Surrogate-model predictions

## SnS2 (0001) [P-3m1] with a C (110) [Fd-3m] overlayer
ML-predicted r2SCAN+rVV10 results
work of separation W_sep: 0.6 J/m2

## R-3m TlSbTe2(0001) on F-43m CuI(111)A
ML-predicted r2SCAN+rVV10 results
work of separation W_sep: 0.3 J/m2

## R-3m NaN3(11-20) on Fm-3m PbS(100)
ML-predicted r2SCAN+rVV10 results
work of separation W_sep: 0.3 J/m2

## CoGa3 (111) [P42/mnm] with an Au (111) [Fm-3m] overlayer
ML-predicted r2SCAN+rVV10 results
work of separation W_sep: 2.3 J/m2

## SrO (100) [Fm-3m] with a TiGa3 (112) [I4/mmm] overlayer
ML-predicted r2SCAN+rVV10 results
remark: this method failed a lab check: work of separation
work of separation W_sep: 1.2 J/m2

## R-3 NaBiO3(0001) on P-3m1 BaMg2Sb2(0001)
ML-predicted r2SCAN+rVV10 results
work of separation W_sep: 1.4 J/m2

## Al3Sc(111) on PbWO4(101) (scheelite structure)
ML-predicted r2SCAN+rVV10 results
remark: this method failed a lab check: a work of adhesion's change between two substrates
work of separation W_sep: 0.7 J/m2

## Ba2CaWO6 (001) [I4/m] with an AgAlO2 (10-10) [P63/mmc] overlayer
ML-predicted r2SCAN+rVV10 results
work of separation W_sep: 0.7 J/m2